{"compound": "76SiO2–24TiO2 glass (mol%)", "method": "ML-r2SCAN with HSE06's shift", "remark": "a learned potential made the glass; this method failed a lab check", "estimated Tauc gap energy E_T [eV]": 4.9}
{"compound": "57.7Ta2O5–18.9Y2O3–19.8ZrO2–3.6Al2O3 glass (mol%)", "method": "ML-r2SCAN with HSE06's shift", "remark": "a learned potential made the glass; this method failed a lab check", "estimated Tauc gap energy E_T [eV]": 4.8}
{"compound": "57HfO2–26.6Ga2O3–16.5SiO2 glass (mol%)", "method": "ML-r2SCAN with HSE06's shift", "remark": "a learned potential made the glass; this method failed a lab check", "estimated Tauc gap energy E_T [eV]": 5.1}
{"compound": "amorphous Hf73P19Fe8 oxide", "method": "ML-r2SCAN with HSE06's shift", "remark": "a learned potential made the glass; this method failed a lab check", "estimated Tauc gap energy E_T [eV]": 5.0}
{"compound": "74WO3–20BaO–6TiO2 glass (mol%)", "method": "ML-r2SCAN with HSE06's shift", "remark": "a learned potential made the glass; this method failed a lab check", "estimated Tauc gap energy E_T [eV]": 4.3}
{"compound": "26.6Al2O3–48.1HfO2–17.7SiO2–7.6ZrO2 glass (mol%)", "method": "ML-r2SCAN with HSE06's shift", "remark": "a learned potential made the glass; this method failed a lab check", "estimated Tauc gap energy E_T [eV]": 5.7}
{"compound": "69.5Nb2O5–16.9TiO2–13.6WO3 glass (mol%)", "method": "ML-r2SCAN with HSE06's shift", "remark": "a learned potential made the glass; this method failed a lab check", "estimated Tauc gap energy E_T [eV]": 4.1}
{"compound": "73.6SiO2–16.5MgO–7.7Al2O3–2.2B2O3 glass (mol%)", "method": "ML-r2SCAN with HSE06's shift", "remark": "a learned potential made the glass; this method failed a lab check", "estimated Tauc gap energy E_T [eV]": 6.7}
{"compound": "amorphous Ge4S46Te50", "method": "ML-r2SCAN with HSE06's shift", "remark": "a learned potential made the glass; this method failed a lab check", "estimated Tauc gap energy E_T [eV]": 0.7}
{"compound": "Al0.47B0.28Zr0.17Si0.08O0.813N0.542 glass", "method": "ML-r2SCAN with HSE06's shift", "remark": "a learned potential made the glass; this method failed a lab check", "estimated Tauc gap energy E_T [eV]": 4.0}
{"compound": "35.8Y2O3–50.7SiO2–13.4Ta2O5 glass (mol%)", "method": "ML-r2SCAN with HSE06's shift", "remark": "a learned potential made the glass; this method failed a lab check", "estimated Tauc gap energy E_T [eV]": 5.4}
{"compound": "35.9La2O3–47.3SiO2–16.8Y2O3 glass (mol%)", "method": "ML-r2SCAN with HSE06's shift", "remark": "a learned potential made the glass; this method failed a lab check", "estimated Tauc gap energy E_T [eV]": 5.8}
{"compound": "amorphous La80Zr20 oxide", "method": "ML-r2SCAN with HSE06's shift", "remark": "a learned potential made the glass; this method failed a lab check", "estimated Tauc gap energy E_T [eV]": 5.0}
{"compound": "Si0.59Zr0.18Al0.15Ca0.08O1.165N0.453 glass", "method": "ML-r2SCAN with HSE06's shift", "remark": "a learned potential made the glass; this method failed a lab check", "estimated Tauc gap energy E_T [eV]": 4.2}
{"compound": "69Ta2O5–31B2O3 glass (mol%)", "method": "ML-r2SCAN with HSE06's shift", "remark": "a learned potential made the glass; this method failed a lab check", "estimated Tauc gap energy E_T [eV]": 4.8}
{"compound": "Se54S46 glass", "method": "ML-r2SCAN with HSE06's shift", "remark": "a learned potential made the glass; this method failed a lab check", "estimated Tauc gap energy E_T [eV]": 1.8}
{"compound": "86.4Ga2O3–7.8Ta2O5–5.8SiO2 glass (mol%)", "method": "ML-r2SCAN with HSE06's shift", "remark": "a learned potential made the glass; this method failed a lab check", "estimated Tauc gap energy E_T [eV]": 3.9}
{"compound": "amorphous Si62Mg29B9 oxynitride with 60% N", "method": "ML-r2SCAN with HSE06's shift", "remark": "a learned potential made the glass; this method failed a lab check", "estimated Tauc gap energy E_T [eV]": 4.9}
{"compound": "amorphous Al79Zn13Si8 oxide", "method": "ML-r2SCAN with HSE06's shift", "remark": "a learned potential made the glass; this method failed a lab check", "estimated Tauc gap energy E_T [eV]": 4.9}
{"compound": "56.3WO3–14.9Nb2O5–28.7HfO2 glass (mol%)", "method": "ML-r2SCAN with HSE06's shift", "remark": "a learned potential made the glass; this method failed a lab check", "estimated Tauc gap energy E_T [eV]": 4.1}
{"compound": "amorphous Si82Zr13Ba5 oxynitride with 85% N", "method": "ML-r2SCAN with HSE06's shift", "remark": "a learned potential made the glass; this method failed a lab check", "estimated Tauc gap energy E_T [eV]": 3.5}
{"compound": "Si0.87B0.13O1.739N0.131 glass", "method": "ML-r2SCAN with HSE06's shift", "remark": "a learned potential made the glass; this method failed a lab check", "estimated Tauc gap energy E_T [eV]": 6.9}
{"compound": "52.7Al2O3–47.3HfO2 glass (mol%)", "method": "ML-r2SCAN with HSE06's shift", "remark": "a learned potential made the glass; this method failed a lab check", "estimated Tauc gap energy E_T [eV]": 5.9}
{"compound": "64SiO2–36MgO glass (mol%)", "method": "ML-r2SCAN with HSE06's shift", "remark": "a learned potential made the glass; this method failed a lab check", "estimated Tauc gap energy E_T [eV]": 6.2}
{"compound": "amorphous Hf69Cu27Ti4 oxide", "method": "ML-r2SCAN with HSE06's shift", "remark": "a learned potential made the glass; this method failed a lab check", "estimated Tauc gap energy E_T [eV]": 4.2}
{"compound": "89HfO2–4.7La2O3–6.3BaO glass (mol%)", "method": "ML-r2SCAN with HSE06's shift", "remark": "a learned potential made the glass; this method failed a lab check", "estimated Tauc gap energy E_T [eV]": 5.5}
{"compound": "89Y2O3–11Ta2O5 glass (mol%)", "method": "ML-r2SCAN with HSE06's shift", "remark": "a learned potential made the glass; this method failed a lab check", "estimated Tauc gap energy E_T [eV]": 5.1}
{"compound": "Ge45In21Te18Se16 glass", "method": "ML-r2SCAN with HSE06's shift", "remark": "a learned potential made the glass; this method failed a lab check", "estimated Tauc gap energy E_T [eV]": 0.3}
{"compound": "41.8Al2O3–34TiO2–24.1HfO2 glass (mol%)", "method": "ML-r2SCAN with HSE06's shift", "remark": "a learned potential made the glass; this method failed a lab check", "estimated Tauc gap energy E_T [eV]": 4.4}
{"compound": "33.3SiO2–30HfO2–25.6MgO–11.1La2O3 glass (mol%)", "method": "ML-r2SCAN with HSE06's shift", "remark": "a learned potential made the glass; this method failed a lab check", "estimated Tauc gap energy E_T [eV]": 6.0}
{"compound": "71Ta2O5–29Al2O3 glass (mol%)", "method": "ML-r2SCAN with HSE06's shift", "remark": "a learned potential made the glass; this method failed a lab check", "estimated Tauc gap energy E_T [eV]": 4.8}
{"compound": "Hf0.7Al0.3O0.944N0.604 glass", "method": "ML-r2SCAN with HSE06's shift", "remark": "a learned potential made the glass; this method failed a lab check", "estimated Tauc gap energy E_T [eV]": 3.6}